Estimated by a model fitted to DFT

Task: estimate the ML-estimated r2SCAN result for Hf migration by the interstitial mechanism in SiC (F-43m) (3C, charge 0).
Answer: migration barrier 1.74 eV

Q: What does ML-predicted HSE06 give for a H–Na defect pair (H_i–Na_Al) in theta-Al2O3?
A: The association energy for Na_Al′ + H_i^{•} ⇌ (Na_Al-H_i)^{×} (> 0 is attractive) is 1.41 eV.

Q: What does surrogate HSE06 give for a W–Ti defect pair (W_Hf–Ti_Hf) in monoclinic HfO2 (remark: shallow levels aren't counted)?
A: The trap level E_t − E_v (+2/+1) is 2.9 eV.

Q: What does estimated HSE06 give for a Ni–H defect pair (Ni_i–H_i) in Si-I?
A: The association energy for neutral defects (> 0 is attractive) is 0.45 eV.

Q: What does estimated HSE06 give for a Zn–La defect pair (Zn_Zr–La_Zr) in monoclinic ZrO2 (No. 14)?
A: The association energy for E_F = E_v + E_g/2 (> 0 is attractive) is 0.01 eV.

Task: estimate the ML-HSE06 result for a S–Ag defect pair (S_O–Ag_Si) in alpha-quartz SiO2 (remark: shallow levels aren't counted).
Answer: trap depth E_c − E_t (+1/−1) 5.37 eV

Task: estimate the ML-predicted HSE06 result for a La–C defect pair (La_Al–C_N) in wurtzite AlN (remark: shallow levels aren't counted).
Answer: trap level E_t − E_v (+3/+1) 0.69 eV

Q: What does surrogate HSE06 give for a Fe–Ga defect pair (Fe_i–Ga_Ge) in Ge-I?
A: The association energy for neutral defects (> 0 is attractive) is 0.95 eV.

Task: estimate the ML-predicted HSE06 result for a C–Si defect pair (C_i–Si_Ga) in α-GaN (remark: shallow levels aren't counted).
Answer: trap level E_t − E_v (+2/+1) 1.18 eV

Q: What does ML-HSE06 give for a Si–Hf defect pair (Si_As–Hf_Ga) in zincblende GaAs?
A: The association energy for Hf_Ga^{•} + Si_As′ ⇌ (Hf_Ga-Si_As)^{×} (> 0 is attractive) is 0.41 eV.